Neural-network predictions for possibly hypothetical materials (not calculations).

Os3Te2Se4 [#15]
functional: ML-r2SCAN+rVV10
formation energy from the elements: -0.17 eV per atom